# Values estimated by a neural network for materials that may not exist

ML-r2SCAN with HSE06's shift predicts that amorphous Fe57N33Si10 oxide (remark: a learned potential made the glass; this method failed a lab check) has an estimated E_Tauc of 4.0 eV. an ML model of a dielectric-dependent hybrid + SOC gives the junction between NaTa₀.₂₅Sb₀.₇₅O₃ and SrSnO₃, pseudomorphic on NdGaO₃(001) (remark: this method failed a lab check) a conduction band offset of the second layer with respect to the first layer of 0.4 eV. ML-r2SCAN+rVV10 gives amorphous Ga38Al36Zn16In10 oxide (remark: a learned potential made the glass) a Young's modulus (Y) of 118 GPa. ML-r²SCAN gives WSi on an a-ZrO₂ substrate, interfacial oxygen 4.5 nm⁻² (remark: a learned potential made the glass; this method failed a lab check) an effective work function of 4.3 eV. ML-r²SCAN predicts that monoclinic Ca₃Al₂P₄ [C2/c] has an E_f of -1.2 eV per atom. ML-r2SCAN+rVV10 with HSE06 band edges gives a film of δ-NbN(100) on monoclinic HfS₃(001) (remark: this method failed a lab check) a Schottky barrier height for electrons of 0.3 eV. ML-r2SCAN+U gives cubic CoBi₂O₄ [Fd3̄m] (remark: without LO-TO splitting) a highest Γ-point phonon frequency of 561 cm^-1. ML-r²SCAN predicts that the (101̄) facet of monoclinic Si₂Sc₃O₆(O₂) [P2₁/m] has a VBM depth below vacuum of 3.8 eV. ML-r2SCAN+U on a learned potential's paths predicts that O vacancy hopping in rhombohedral In₂Co₃Te₃W₂O₁₂ [R3̄m] (path: the easiest) has a migration energy ΔEm of 0.9 eV. ML-r2SCAN+rVV10 predicts that triclinic Cs₁₀MoAs₁₄O₃SI₂ [P1] has a mh* of 7 m0. ML-r2SCAN+rVV10 with HSE06 band edges predicts that a film of hexagonal C(0001) on cubic Sc₄C₃(100) (remark: this method failed a lab check) has a Schottky barrier height for electrons of 1.2 eV. ML-r2SCAN with HSE06's shift predicts that melt-quenched amorphous N₁₉In₁₄Te₆₇ (remark: a learned potential made the glass; this method failed a lab check) has an estimated E_Tauc of 0.8 eV.